A fitted model's guesses for possibly hypothetical materials.

With ML-DFT (r2SCAN), we obtain for Ti6Bi2Cr (space group P-62m) an interband contribution to ε2 at 1.5 eV of 27.6.